Estimated by a model fitted to DFT

estimated r²SCAN+rVV10 run on RbYS2(10-14)/Ag5SbS4(010) junction finished: interface separation energy = 0.7 J/m2
estimated r²SCAN+rVV10 run on molybdenum disilicide (001)/Mo2GaC(10-10) junction finished: interface separation energy = 2.81 J/m2
estimated r²SCAN+rVV10 run on Pm-3m LuPd(100) on F-43m CdTe(100) (remark: this method failed a lab check: work of separation) finished: interface separation energy = 1.97 J/m2
estimated r²SCAN+rVV10 run on trinickel diselenide (10-11)/Ni2In3(01-11) junction finished: interface separation energy = 1.26 J/m2
estimated r²SCAN+rVV10 run on PtIn2(111)/tungsten disilicide (110) junction finished: interface separation energy = 2.01 J/m2
estimated r²SCAN+rVV10 run on PtSn2(111)/Nb2AlC(0001) junction finished: interface separation energy = 2.93 J/m2
estimated r²SCAN+rVV10 run on P4/mbm YB4(001) on Fm-3m BaS(100) (remark: this method failed a lab check: work of separation) finished: interface separation energy = 1.6 J/m2
estimated r²SCAN+rVV10 run on ZrRu(110)/silver aluminum telluride (103) junction (remark: this method failed a lab check: work of separation) finished: interface separation energy = 2.18 J/m2
estimated r²SCAN+rVV10 run on scandium digermanide (021)/niobium phosphide (101) junction finished: interface separation energy = 2.68 J/m2
estimated r²SCAN+rVV10 run on P21/c LaTaO4(001) on Cmcm La3TaO7(001) finished: interface separation energy = 1.83 J/m2
estimated r²SCAN+rVV10 run on Pd13Te3(100)/hafnium carbide (100) junction finished: interface separation energy = 3.18 J/m2
estimated r²SCAN+rVV10 run on lanthanum dihydride (111)/silver gallium selenide (101) junction (remark: this method failed a lab check: work of separation) finished: interface separation energy = 1.65 J/m2
estimated r²SCAN+rVV10 run on Bi(0001) on HfC(001) (rock salt structure) (remark: this method has passed no lab check, and failed one on pairs that react) finished: work of interfacial separation per unit area = 0.75 J/m2
estimated r²SCAN+rVV10 run on RbHoS2(0001)/Sm2O2Te(101) junction finished: interface separation energy = 0.75 J/m2
estimated r²SCAN+rVV10 run on P-3m1 Ba5Nb4O15(0001) on Fd-3m Ge(110) finished: interface separation energy = 0.37 J/m2
estimated r²SCAN+rVV10 run on platinum diselenide (0001)/barium hexafluorostannate (01-12) junction (remark: this method failed a lab check: work of separation) finished: interface separation energy = 0.22 J/m2
estimated r²SCAN+rVV10 run on Pnma Sn2S3(101) on Fm-3m CaF2(110) finished: interface separation energy = 0.25 J/m2
estimated r²SCAN+rVV10 run on tungsten ditelluride (001)/tin monosulfide (100) junction (remark: this method failed a lab check: work of separation) finished: interface separation energy = 0.34 J/m2
estimated r²SCAN+rVV10 run on P63/mmc RhTe(10-11) on P63/mcm Hf5Si3(0001) finished: interface separation energy = 3.75 J/m2
estimated r²SCAN+rVV10 run on pentavanadium trisilicide (101)/lead iodide (0001) junction (remark: this method failed a lab check: work of separation) finished: interface separation energy = 0.95 J/m2
estimated r²SCAN+rVV10 run on beryllium(10-11)/nickel antimonide (0001) junction finished: interface separation energy = 3.58 J/m2
estimated r²SCAN+rVV10 run on interface between AgMg(110) and dinickel boride (112) (remark: this method has passed no lab check, and failed one on pairs that react) finished: work of interfacial separation per unit area = 2.97 J/m2
estimated r²SCAN+rVV10 run on pentavanadium trisilicide (110)/sodium fluoride (100) junction (remark: this method failed a lab check: work of separation) finished: interface separation energy = 0.97 J/m2
estimated r²SCAN+rVV10 run on aluminum phosphide (110)/potassium hexafluorosilicate (110) junction finished: interface separation energy = 0.54 J/m2